| crystal | space group | system | functional | result |
|---|---|---|---|---|
| Ra(OH)Cl | Pnma | - | ML-r²SCAN | high-frequency dielectric constant ε_∞ 2.86 |
| C₁₂H₁₀N₂S₂Sn | P1̄ | (001) face, from the bulk band edges | ML-r2SCAN+rVV10 | ionization potential 5.31 eV |